# Predictions of a model fitted to DFT

compound & space group & method & Poisson ratio \\
\hline
rhombohedral EuTlTe₂ & R-3m & ML-r2SCAN+rVV10 & 0.292 \\